# ML estimates for known or invented materials

When a SrSn$_{0.25}$Hf$_{0.75}$O$_3$/PbZrO$_3$ heterostructure on Sr$_{0.5}$Pb$_{0.5}$SnO$_3$(001) is calculated with an ML model of a dielectric-dependent hybrid + spin-orbit coupling (remark: this method failed a lab check), the conduction band offset ΔE$_c$ (positive if lower in SrHf$_{0.75}$Sn$_{0.25}$O$_3$) is -1.84 eV.
When β-Al0.75In0.25GaO3/β-Al0.5Ga1.5O3 on β-AlIn0.25Ga0.75O3(−201) is calculated with an ML model of a dielectric-dependent hybrid + spin-orbit coupling (remark: this method failed a lab check), the conduction band offset ΔE$_c$ (positive if lower in β-Al$_{0.75}$In$_{0.25}$GaO$_3$) is -0.18 eV.
When a β-In$_{0.5}$Al$_{1.5}$O$_3$/β-Ga$_{1.5}$Al$_{0.5}$O$_3$ heterostructure on β-Ga$_2$O$_3$(010) is calculated with an ML model of a dielectric-dependent hybrid + spin-orbit coupling (remark: this method failed a lab check), the conduction band offset ΔE$_c$ (positive if lower in β-Al$_{1.5}$In$_{0.5}$O$_3$) is -0.32 eV.
We ran an ML model of a dielectric-dependent hybrid + spin-orbit coupling on LaScO3/LaGa0.75In0.25O3 on La0.5Y0.5Al0.25Lu0.75O3(001) (remark: this method failed a lab check) and found that its conduction band offset ΔE$_c$ (positive if lower in LaScO$_3$) is -0.91 eV.
When a β-Ga$_{1.25}$Al$_{0.75}$O$_3$/β-In$_{0.25}$Al$_{0.75}$GaO$_3$ heterostructure on β-Al$_{0.5}$Ga$_{1.5}$O$_3$(001) is calculated with an ML model of a dielectric-dependent hybrid + spin-orbit coupling (remark: this method failed a lab check), the conduction band offset ΔE$_c$ (positive if lower in β-Al$_{0.75}$Ga$_{1.25}$O$_3$) is -0.24 eV.
When a BiSc$_{0.25}$Al$_{0.75}$O$_3$/KNb$_{0.5}$Ta$_{0.5}$O$_3$ heterostructure on SrTiO$_3$(001) is calculated with an ML model of a dielectric-dependent hybrid + spin-orbit coupling (remark: this method failed a lab check), the conduction band offset ΔE$_c$ (positive if lower in BiAl$_{0.75}$Sc$_{0.25}$O$_3$) is -0.39 eV.
We ran an ML model of a dielectric-dependent hybrid + spin-orbit coupling on a KNbO$_3$/K$_{0.5}$Ag$_{0.5}$Nb$_{0.75}$Sb$_{0.25}$O$_3$ heterostructure on K$_{0.5}$Na$_{0.5}$TaO$_3$(001) (remark: this method failed a lab check) and found that its conduction band offset ΔE$_c$ (positive if lower in KNbO$_3$) is 0.13 eV.
When a CaHf$_{0.5}$Zr$_{0.5}$O$_3$/KSbO$_3$ heterostructure on GdScO$_3$(001) is calculated with an ML model of a dielectric-dependent hybrid + spin-orbit coupling (remark: this method failed a lab check), the conduction band offset ΔE$_c$ (positive if lower in CaZr$_{0.5}$Hf$_{0.5}$O$_3$) is -4.04 eV.
When a β-AlGaO$_3$/β-Ga$_2$O$_3$ heterostructure on β-In$_2$O$_3$(010) is calculated with an ML model of a dielectric-dependent hybrid + spin-orbit coupling (remark: this method failed a lab check), the conduction band offset ΔE$_c$ (positive if lower in β-AlGaO$_3$) is -0.93 eV.
We ran an ML model of a dielectric-dependent hybrid + spin-orbit coupling on a β-In$_{0.5}$Al$_{1.5}$O$_3$/β-Ga$_{1.25}$Al$_{0.75}$O$_3$ heterostructure on β-Al$_{0.5}$In$_{0.5}$GaO$_3$($\bar{2}$01) (remark: this method failed a lab check) and found that its conduction band offset ΔE$_c$ (positive if lower in β-Al$_{1.5}$In$_{0.5}$O$_3$) is -0.52 eV.
When a β-Al$_{1.25}$In$_{0.25}$Ga$_{0.5}$O$_3$/β-Ga$_{0.5}$Al$_{1.5}$O$_3$ heterostructure on β-Ga$_2$O$_3$($\bar{2}$01) is calculated with an ML model of a dielectric-dependent hybrid + spin-orbit coupling (remark: this method failed a lab check), the conduction band offset ΔE$_c$ (positive if lower in β-Al$_{1.25}$In$_{0.25}$Ga$_{0.5}$O$_3$) is 0.41 eV.
We ran an ML model of a dielectric-dependent hybrid + spin-orbit coupling on BaHf0.75Ti0.25O3/LaScO3 on Ba0.5Pb0.5Hf0.75Ti0.25O3(001) (remark: this method failed a lab check) and found that its conduction band offset ΔE$_c$ (positive if lower in BaHf$_{0.75}$Ti$_{0.25}$O$_3$) is 1.83 eV.
When a Pb$_{0.5}$Sr$_{0.5}$HfO$_3$/SrTi$_{0.75}$Hf$_{0.25}$O$_3$ heterostructure on BaZrO$_3$(001) is calculated with an ML model of a dielectric-dependent hybrid + spin-orbit coupling (remark: this method failed a lab check), the conduction band offset ΔE$_c$ (positive if lower in Sr$_{0.5}$Pb$_{0.5}$HfO$_3$) is -1.39 eV.
When a KTaO$_3$/BaSn$_{0.5}$Zr$_{0.5}$O$_3$ heterostructure on PbSn$_{0.75}$Ti$_{0.25}$O$_3$(001) is calculated with an ML model of a dielectric-dependent hybrid + spin-orbit coupling (remark: this method failed a lab check), the conduction band offset ΔE$_c$ (positive if lower in KTaO$_3$) is 2.69 eV.
We ran an ML model of a dielectric-dependent hybrid + spin-orbit coupling on a BaTiO$_3$/Ba$_{0.5}$Sr$_{0.5}$Hf$_{0.25}$Ti$_{0.75}$O$_3$ heterostructure on KNb$_{0.5}$Sb$_{0.5}$O$_3$(001) (remark: this method failed a lab check) and found that its conduction band offset ΔE$_c$ (positive if lower in BaTiO$_3$) is 0.09 eV.
We ran an ML model of a dielectric-dependent hybrid + spin-orbit coupling on Sr0.5Pb0.5TiO3/SrSnO3 on La0.5Y0.5ScO3(001) (remark: this method failed a lab check) and found that its conduction band offset ΔE$_c$ (positive if lower in Sr$_{0.5}$Pb$_{0.5}$TiO$_3$) is 0.18 eV.
When a β-Ga$_{1.25}$Al$_{0.75}$O$_3$/β-Al$_{0.5}$In$_{0.25}$Ga$_{1.25}$O$_3$ heterostructure on β-Al$_{0.75}$In$_{0.25}$GaO$_3$(001) is calculated with an ML model of a dielectric-dependent hybrid + spin-orbit coupling (remark: this method failed a lab check), the conduction band offset ΔE$_c$ (positive if lower in β-Al$_{0.75}$Ga$_{1.25}$O$_3$) is -0.44 eV.
When a Pb$_{0.5}$Ba$_{0.5}$HfO$_3$/BaTiO$_3$ heterostructure on AgTaO$_3$(001) is calculated with an ML model of a dielectric-dependent hybrid + spin-orbit coupling (remark: this method failed a lab check), the conduction band offset ΔE$_c$ (positive if lower in Ba$_{0.5}$Pb$_{0.5}$HfO$_3$) is -0.99 eV.
We ran an ML model of a dielectric-dependent hybrid + spin-orbit coupling on a Ba$_{0.5}$Sr$_{0.5}$Hf$_{0.75}$Ti$_{0.25}$O$_3$/Sr$_{0.5}$Pb$_{0.5}$Zr$_{0.75}$Ti$_{0.25}$O$_3$ heterostructure on La$_{0.5}$Bi$_{0.5}$ScO$_3$(001) (remark: this method failed a lab check) and found that its conduction band offset ΔE$_c$ (positive if lower in Ba$_{0.5}$Sr$_{0.5}$Hf$_{0.75}$Ti$_{0.25}$O$_3$) is -0.04 eV.
When a Pb$_{0.5}$Sr$_{0.5}$ZrO$_3$/PbTiO$_3$ heterostructure on GdScO$_3$(001) is calculated with an ML model of a dielectric-dependent hybrid + spin-orbit coupling (remark: this method failed a lab check), the conduction band offset ΔE$_c$ (positive if lower in Sr$_{0.5}$Pb$_{0.5}$ZrO$_3$) is -1.62 eV.
When BaTiO3/La0.5Bi0.5In0.5Lu0.5O3 on Ba0.5Pb0.5Hf0.25Sn0.75O3(001) is calculated with an ML model of a dielectric-dependent hybrid + spin-orbit coupling (remark: this method failed a lab check), the conduction band offset ΔE$_c$ (positive if lower in BaTiO$_3$) is 1.61 eV.
We ran an ML model of a dielectric-dependent hybrid + spin-orbit coupling on a PbTiO$_3$/PbHf$_{0.25}$Zr$_{0.75}$O$_3$ heterostructure on CaZrO$_3$(001) (remark: this method failed a lab check) and found that its conduction band offset ΔE$_c$ (positive if lower in PbTiO$_3$) is 0.55 eV.
We ran an ML model of a dielectric-dependent hybrid + spin-orbit coupling on a PbHfO$_3$/SrSnO$_3$ heterostructure on BaSn$_{0.5}$Ge$_{0.5}$O$_3$(001) (remark: this method failed a lab check) and found that its conduction band offset ΔE$_c$ (positive if lower in PbHfO$_3$) is -0.35 eV.
We ran an ML model of a dielectric-dependent hybrid + spin-orbit coupling on a β-Ga$_{1.75}$Al$_{0.25}$O$_3$/β-Ga$_{1.5}$In$_{0.5}$O$_3$ heterostructure on β-Ga$_2$O$_3$(001) (remark: this method failed a lab check) and found that its conduction band offset ΔE$_c$ (positive if lower in β-Al$_{0.25}$Ga$_{1.75}$O$_3$) is -0.53 eV.
We ran an ML model of a dielectric-dependent hybrid + spin-orbit coupling on a Sr$_{0.5}$Ba$_{0.5}$HfO$_3$/SrSnO$_3$ heterostructure on SrTiO$_3$(001) (remark: this method failed a lab check) and found that its conduction band offset ΔE$_c$ (positive if lower in Ba$_{0.5}$Sr$_{0.5}$HfO$_3$) is -1.64 eV.
When a β-Ga$_{0.75}$Al$_{1.25}$O$_3$/β-Al$_{0.75}$In$_{0.5}$Ga$_{0.75}$O$_3$ heterostructure on β-Ga$_2$O$_3$(001) is calculated with an ML model of a dielectric-dependent hybrid + spin-orbit coupling (remark: this method failed a lab check), the conduction band offset ΔE$_c$ (positive if lower in β-Al$_{1.25}$Ga$_{0.75}$O$_3$) is -1.04 eV.
When a β-Al$_{1.25}$In$_{0.25}$Ga$_{0.5}$O$_3$/β-Sc$_2$O$_3$ heterostructure on β-Al$_{0.75}$In$_{0.25}$GaO$_3$(010) is calculated with an ML model of a dielectric-dependent hybrid + spin-orbit coupling (remark: this method failed a lab check), the conduction band offset ΔE$_c$ (positive if lower in β-Al$_{1.25}$In$_{0.25}$Ga$_{0.5}$O$_3$) is 0.59 eV.
We ran an ML model of a dielectric-dependent hybrid + spin-orbit coupling on an AgSbO$_3$/KNbO$_3$ heterostructure on Ba$_{0.5}$Sr$_{0.5}$Zr$_{0.25}$Ge$_{0.75}$O$_3$(001) (remark: this method failed a lab check) and found that its conduction band offset ΔE$_c$ (positive if lower in AgSbO$_3$) is 1.36 eV.
We ran an ML model of a dielectric-dependent hybrid + spin-orbit coupling on β-Al0.75In0.5Ga0.75O3/β-Al1.5Y0.5O3 on β-Ga2O3(−201) (remark: this method failed a lab check) and found that its conduction band offset ΔE$_c$ (positive if lower in β-Al$_{0.75}$In$_{0.5}$Ga$_{0.75}$O$_3$) is 1.63 eV.
We ran an ML model of a dielectric-dependent hybrid + spin-orbit coupling on LaGa0.75Sc0.25O3/NaSbO3 on SrTiO3(001) (remark: this method failed a lab check) and found that its conduction band offset ΔE$_c$ (positive if lower in LaGa$_{0.75}$Sc$_{0.25}$O$_3$) is -3.91 eV.
We ran an ML model of a dielectric-dependent hybrid + spin-orbit coupling on β-AlIn0.5Ga0.5O3/β-Al1.25In0.25Ga0.5O3 on β-Al0.5Ga1.5O3(−201) (remark: this method failed a lab check) and found that its conduction band offset ΔE$_c$ (positive if lower in β-AlIn$_{0.5}$Ga$_{0.5}$O$_3$) is 0.52 eV.
When La0.5Bi0.5AlO3/AgTa0.5Nb0.5O3 on PbSn0.5Ti0.5O3(001) is calculated with an ML model of a dielectric-dependent hybrid + spin-orbit coupling (remark: this method failed a lab check), the conduction band offset ΔE$_c$ (positive if lower in La$_{0.5}$Bi$_{0.5}$AlO$_3$) is -0.98 eV.